Surrogate-model predictions

{"compound": "silicon", "system": "lanthanum replacing a silicon atom beside boron at a silicon site", "method": "estimated HSE06", "remark": "shallow levels aren't counted", "(0/-1) level measured from the valence band maximum [eV]": 0.79}